Within ML-r2SCAN, a film of NbAl<sub>3</sub> on diamond(110) is found to have an interface energy of 3.87 J m⁻².